Estimates, from a fitted model

# ML-estimated C33 [GPa]; ML-estimated Vickers hardness H_V [GPa]; ML-estimated enthalpy of formation ΔH_f [eV/at.]; ML-estimated bulk modulus [GPa]; ML-estimated total thermal conductivity [W m⁻¹ K⁻¹]
Ho0.85Tm0.15 is 76 0.52 -0.08 41.0 9.4
La0.05Tb0.95 is 70 0.59 -0.06 38.8 7.0
LaFe3B4S12 is 81 3.72 -0.84 60 2.30
KLiO4Se is 56 1.69 -1.65 28.0 1.61
SrNi(CO3)2 is 106 3.97 -2.00 91 3.42
Ti3Sn is 217 6.1 -0.38 111 8.5
Zn2PbSe4 (R-3) is 54 1.54 -0.57 34.9 1.06
Sr(HO)2 (P-3m1) is 35.2 2.66 -2.01 31.4 8.5
O2TeY2 (I4/mmm) is 141 5.2 -3.27 87 4.89
Pr2CrO6 is 169 5.4 -2.95 107 2.62
Mn2FePO6 is 202 7.4 -2.19 131 3.66
Hf0.49Ti0.51B1.97 is 456 22.7 -1.10 252 101
Sr0.063Ti0.063Al0.5244Ga0.3496N is 304 15.9 -1.26 176 6.3
H3ScO3 is 97 3.19 -2.08 52 4.90
Tb0.9Nd0.1 is 70 0.65 -0.07 39.1 6.7
HoNi2B2Cl is 189 8.3 -0.85 132 16.7
LiMgGaN2 is 215 9.2 -0.83 117 10.2
Cu3Pb is 153 3.51 0.06 98 61
Ba5Hf2Br3F15 is 63 1.99 -3.90 47.1 1.13
Mn3.2Sn0.8 is 165 4.03 -0.05 77 4.65
AlMnZr is 187 8.4 -0.42 122 6.8
Rb9Cr6Cu2Br31 is 27.2 1.09 -1.35 14.7 0.61
ErPd2B2C is 294 8.3 -0.55 182 15.2
ZrRu2Ge2 is 302 6.9 -0.63 175 13.2
DyMnTe3 is 82 1.88 -1.02 43.9 0.92
CeMg2 is 66 1.81 -0.12 37.7 12.1
RbMn2Cl5 is 32.8 0.72 -1.76 19.0 1.17
Sr3NaSbO6 (R-3c) is 186 5.4 -2.65 92 1.69
SrMnClF3 is 75 1.58 -3.25 60 1.42
ScNiBC is 302 10.1 -0.63 175 34.7
Mg0.25Zn0.75F2 is 169 3.57 -2.95 98 5.1
Lu2Se1.8S1.2 is 101 3.28 -2.16 60 3.36